La-Ga-Al compound LaGa$_{4}$Al$_{5}$ in P4/mmm, no. 123, Ga_La–La_Ga double antisite, charge: 0
functional: ML-r2SCAN
site-exchange energy for two neighboring atoms: 2.24 eV

Ag2ZnGeS4 in I-4, Ag and Zn on each other's sites, charge: 0
functional: ML-r2SCAN
site-exchange energy for two neighboring atoms: 0.49 eV

BaCd$_{2}$O$_{3}$ (barium cadmium oxide) in Cmc2$_{1}$, no. 36, Cd_Ba–Ba_Cd double antisite, charge: 0
functional: ML-r2SCAN
site-exchange energy for two neighboring atoms: 1.03 eV

Nb2OsMn2 in P4/mnc, Nb and Os on each other's sites, charge: 0
functional: ML-r2SCAN
site-exchange energy for two neighboring atoms: 0.73 eV

LaCo$_{12}$B$_{6}$ (lanthanum cobalt boride) in R$\bar{3}$m, no. 166, B_Co–Co_B double antisite, charge: 0
functional: ML-r2SCAN
site-exchange energy for two neighboring atoms: 2.41 eV

CePd2Ga2 in P4/nmm, Ga and Pd on each other's sites, charge: 0
functional: ML-r2SCAN
site-exchange energy for two neighboring atoms: 0.60 eV

Zn4OS3 in P-43m, Zn and S on each other's sites, charge: 0
functional: ML-r2SCAN
site-exchange energy for two neighboring atoms: 5.02 eV

TeO$_{2}$ in C2/c, no. 15, O_Te–Te_O double antisite, charge: 0
functional: ML-r2SCAN+rVV10
site-exchange energy for two neighboring atoms: 6.51 eV

C$_{11}$H$_{9}$N$_{3}$O$_{2}$S in P2$_{1}$, no. 4, S_C–C_S double antisite, charge: 0
functional: ML-r2SCAN
site-exchange energy for two neighboring atoms: 0.71 eV

PdCuSi$_{2}$ (palladium copper silicide) in P4/nmm, no. 129, Cu_Si–Si_Cu double antisite, charge: 0
functional: ML-r2SCAN
site-exchange energy for two neighboring atoms: 0.56 eV

Mn$_{3}$NbAgMoO$_{9}$ in P$\bar{3}$1c, no. 163, Nb_Ag–Ag_Nb double antisite, charge: 0
functional: ML-r2SCAN
site-exchange energy for two neighboring atoms: 2.67 eV

Cu2Al3 in P-3m1, Al and Cu on each other's sites, charge: 0
functional: ML-r2SCAN
site-exchange energy for two neighboring atoms: 1.32 eV

Sr-Ir-In compound Sr$_{2}$IrIn in Amm2, no. 38, Ir_Sr–Sr_Ir double antisite, charge: 0
functional: ML-r2SCAN
site-exchange energy for two neighboring atoms: 3.89 eV

Nb$_{2}$SiNiGe$_{2}$ in Cmcm, no. 63, Si_Ge–Ge_Si double antisite, charge: 0
functional: ML-r2SCAN
site-exchange energy for two neighboring atoms: 0.07 eV

Hf$_{2}$Zn$_{5}$SnO$_{11}$ (hafnium zinc tin oxide) in P4$_{3}$22, no. 95, Zn_Hf–Hf_Zn double antisite, charge: 0
functional: ML-r2SCAN
site-exchange energy for two neighboring atoms: 0.78 eV

Cs$_{2}$Se$_{2}$O$_{7}$ in P2$_{1}$, no. 4, Cs_Se–Se_Cs double antisite, charge: 0
functional: ML-r2SCAN+rVV10
site-exchange energy for two neighboring atoms: 4.30 eV

ScFeO$_{4}$ (scandium iron oxide) in P1, no. 1, Fe_Sc–Sc_Fe double antisite, charge: 0
functional: ML-r2SCAN
site-exchange energy for two neighboring atoms: 0.69 eV

Sc$_{3}$SnGe (scandium tin germanide) in Pm$\bar{3}$m, no. 221, Sc_Sn–Sn_Sc double antisite, charge: 0
functional: ML-r2SCAN
site-exchange energy for two neighboring atoms: 3.80 eV

YScGe in I4/mmm, Y and Ge on each other's sites, charge: 0
functional: ML-r2SCAN
site-exchange energy for two neighboring atoms: 4.14 eV

AgAl$_{2}$TeO$_{6}$ in C2/c, no. 15, Ag_Al–Al_Ag double antisite, charge: 0
functional: ML-r2SCAN
site-exchange energy for two neighboring atoms: 1.74 eV

CrP (chromium phosphide) in Pnma, no. 62, Cr_P–P_Cr double antisite, charge: 0
functional: ML-r2SCAN
site-exchange energy for two neighboring atoms: 4.58 eV

AlS (aluminum sulfide) in P$\bar{6}$2c, no. 190, Al_S–S_Al double antisite, charge: 0
functional: ML-r2SCAN+rVV10
site-exchange energy for two neighboring atoms: 5.42 eV

NaLiMo$_{2}$H$_{14}$ (sodium lithium molybdenum hydride) in P6$_{3}$cm, no. 185, Na_Mo–Mo_Na double antisite, charge: 0
functional: ML-r2SCAN+rVV10
site-exchange energy for two neighboring atoms: 4.15 eV

Er-Os-Cd compound Er$_{2}$OsCd in P4/mmm, no. 123, Cd_Os–Os_Cd double antisite, charge: 0
functional: ML-r2SCAN
site-exchange energy for two neighboring atoms: 1.02 eV

CoSb (cobalt antimonide) in P6$_{3}$mc, no. 186, Co_Sb–Sb_Co double antisite, charge: 0
functional: ML-r2SCAN+rVV10
site-exchange energy for two neighboring atoms: 4.15 eV

K2LiAsO4 in P212121, As and Li on each other's sites, charge: 0
functional: ML-r2SCAN
site-exchange energy for two neighboring atoms: 4.10 eV

ZrTi$_{2}$Sb$_{3}$ (zirconium titanium antimonide) in I4$_{1}$/amd, no. 141, Sb_Zr–Zr_Sb double antisite, charge: 0
functional: ML-r2SCAN
site-exchange energy for two neighboring atoms: 3.16 eV

BaHg$_{2}$ZnTe$_{4}$ (barium mercury zinc telluride) in I$\bar{4}$2m, no. 121, Ba_Te–Te_Ba double antisite, charge: 0
functional: ML-r2SCAN
site-exchange energy for two neighboring atoms: 2.93 eV

Ti$_{2}$GaC (titanium gallium carbide) in P6$_{3}$/mmc, no. 194, Ga_Ti–Ti_Ga double antisite, charge: 0
functional: ML-r2SCAN
site-exchange energy for two neighboring atoms: 4.61 eV

Ni$_{4}$MnO$_{5}$ (nickel manganese oxide) in R$\bar{3}$m, no. 166, Ni_Mn–Mn_Ni double antisite, charge: 0
functional: ML-r2SCAN+U
site-exchange energy for two neighboring atoms: 0.29 eV

Lu$_{2}$MnO$_{4}$ (lutetium manganese oxide) in P2$_{1}$/c, no. 14, Mn_Lu–Lu_Mn double antisite, charge: 0
functional: ML-r2SCAN
site-exchange energy for two neighboring atoms: 1.81 eV

Be$_{2}$SiSe$_{4}$ in I$\bar{4}$, no. 82, Be_Se–Se_Be double antisite, charge: 0
functional: ML-r2SCAN+rVV10
site-exchange energy for two neighboring atoms: 6.65 eV